Estimates, from a fitted model

For each compound: ML-estimated static relative permittivity; ML-estimated Debye temperature Θ_D [K]; ML-estimated highest phonon frequency [cm⁻¹]; ML-estimated melting point [K]; ML-estimated forbidden gap [eV]
Ti0.5FeSn0.5O3: 21.5 503 703 1634 1.53
Ca4GdB3Se0.2S9.8: 11.0 319 861 1338 3.04
Li3DyI3Cl3: 8.5 170 318 818 4.56
Ca2NdCu2NbO8: 28.7 451 722 1742 1.83
GdTiNbO6: 31.4 473 855 1961 3.77
Ba0.95Ca0.05Ti0.91Zr0.09O3: 211 423 684 1846 3.30
Cs14Co2Si3O16: 8.8 182 878 1040 2.57
NaNbMoO5: 18.9 472 864 1485 1.36
triclinic CoSbAsO5 (P-1): 10.3 319 874 1150 2.92
LiSiFeO4: 10.3 639 992 1420 2.81
Sr5Ta3.3Nb0.7O15: 33.6 395 907 2021 4.21
La0.3Ca0.7MnO3: 30.1 595 704 1943 1.61
Li0.05Ti0.02Ni0.6975Cu0.2325O: 12.4 530 592 1721 2.47
Cu3Ge2La6O16: 20.2 394 737 1973 2.06
Pr2Te2O9: 14.8 406 787 1672 3.55
CsLaSb2O7: 15.8 372 830 1665 3.62